Machine-learning estimates, not calculations

Calculations on a film of HfTe₂(0001) on ZrB₁₂(111) with ML-estimated r2SCAN+rVV10 yield a work of separation of 0.5 J/m².
With ML-estimated r2SCAN+rVV10, we obtain for a film of WSi₂(001) on TaB(010) a work of separation of 5.4 J/m².
Calculations on I-42m Cu2WS4(001) on P4/nmm BiOBr(001) with ML-estimated r2SCAN+rVV10 yield a work of separation of 0.3 J/m².
Calculations on a film of cubic GaN(100) on InSb(110) with ML-estimated r2SCAN+rVV10 yield a work of separation of 2.3 J/m².
Calculations on a film of Cd(10-10) on Pd₇Se₄(010) with ML-estimated r2SCAN+rVV10 yield a work of separation of 2.1 J/m².
Calculations on a film of Co₂AlSi₂(0001) on V₃Ge(100) with ML-estimated r2SCAN+rVV10 yield a work of separation of 3.9 J/m².
With ML-estimated r2SCAN+rVV10, we obtain for Ir(001) on B-ended ScB2(11−21) (aluminium diboride structure) (remark: this method has passed no lab check, and failed one on pairs that react) a work of separation of 5.9 J/m².
Calculations on a film of Co₂FeAl(111) on tetragonal BaTiO₃(100) with ML-estimated r2SCAN+rVV10 (remark: this method failed a lab check: work of separation) yield a work of separation of 2 J/m².
Calculations on Pm-3m LaSn3(100) on Pm-3m NbIr3(111) with ML-estimated r2SCAN+rVV10 yield a work of separation of 3.1 J/m².
With ML-estimated r2SCAN+rVV10, we obtain for a film of AuSn(10-11) on VB(010) a work of separation of 3.2 J/m².
With ML-estimated r2SCAN+rVV10, we obtain for C2/c NdB3O6(10-1) on P-4m2 Si3Ge(110) [diamond structure (100)] a work of separation of 0.6 J/m².
Calculations on Cmcm V2B3(010) on Fm-3m Ag(111) with ML-estimated r2SCAN+rVV10 yield a work of separation of 2.8 J/m².
With ML-estimated r2SCAN+rVV10, we obtain for a film of NbC(100) on IrO₂(110) a work of separation of 2.5 J/m².
With ML-estimated r2SCAN+rVV10, we obtain for a film of TaNi₂(112) on YIr₂(111) a work of separation of 4.7 J/m².
With ML-estimated r2SCAN+rVV10, we obtain for a film of SrMg(100) on InP(100) (remark: this method failed a lab check: work of separation) a work of separation of 2.7 J/m².
With ML-estimated r2SCAN+rVV10, we obtain for a film of Cu(111) on Ba₂Nb₅O₉(001) a work of separation of 1.4 J/m².
Calculations on a film of ZrGeO₄(001) on ferroelectric orthorhombic ZrO₂(110) with ML-estimated r2SCAN+rVV10 yield a work of separation of 2 J/m².
Calculations on a film of Ir₂Si(100) on Cr(110) with ML-estimated r2SCAN+rVV10 yield a work of separation of 4.8 J/m².
With ML-estimated r2SCAN+rVV10, we obtain for the Ba(110)/tugarinovite-type MoO₂(010) interface (remark: this method has passed no lab check, and failed one on pairs that react) a work of separation of 2.3 J/m².
Calculations on a film of Ag(110) on Ge(111) with ML-estimated r2SCAN+rVV10 (remark: this method failed a lab check: work of separation) yield a work of separation of 1.8 J/m².
With ML-estimated r2SCAN+rVV10, we obtain for a film of Ti₃AlN(110) on ZrGeTe₄(010) (remark: this method failed a lab check: work of separation) a work of separation of 2.4 J/m².
Calculations on a film of Ti₅Al₂C₃(0001) on cubic ZnS(100) with ML-estimated r2SCAN+rVV10 (remark: this method failed a lab check: work of separation) yield a work of separation of 3 J/m².
With ML-estimated r2SCAN+rVV10, we obtain for In(101) on MoN-ended MoN(11−20) (δ-MoN structure) (remark: this method has passed no lab check, and failed one on pairs that react) a work of separation of 2 J/m².
Calculations on P63/mmc Co(10-10) on Pmmn Ag3Sn(001) with ML-estimated r2SCAN+rVV10 yield a work of separation of 2.5 J/m².
With ML-estimated r2SCAN+rVV10, we obtain for a film of HoS(100) on K₂S(111) (remark: this method failed a lab check: work of separation) a work of separation of 0.3 J/m².
With ML-estimated r2SCAN+rVV10, we obtain for a film of Ru(0001) on Ca₃PN(110) (remark: this method failed a lab check: work of separation) a work of separation of 1.3 J/m².
Calculations on Mo(110) on B-ended W2B(001) (CuAl2 structure) with ML-estimated r2SCAN+rVV10 (remark: this method has passed no lab check, and failed one on pairs that react) yield a work of separation of 5.4 J/m².
Calculations on a film of V₂C(110) on RuP₂(010) with ML-estimated r2SCAN+rVV10 (remark: this method failed a lab check: work of separation) yield a work of separation of 4.6 J/m².
Calculations on a film of YPt₃(100) on ZnAl₂Te₄(100) with ML-estimated r2SCAN+rVV10 (remark: this method failed a lab check: work of separation) yield a work of separation of 2.3 J/m².
With ML-estimated r2SCAN+rVV10, we obtain for a film of ScRh₃(100) on MgCu₂(110) a work of separation of 4 J/m².
With ML-estimated r2SCAN+rVV10, we obtain for a film of fcc Co(100) on V₆C₅(0001) a work of separation of 5.4 J/m².
Calculations on a film of BaHCl(001) on ZnRh₂O₄(100) with ML-estimated r2SCAN+rVV10 yield a work of separation of 1.1 J/m².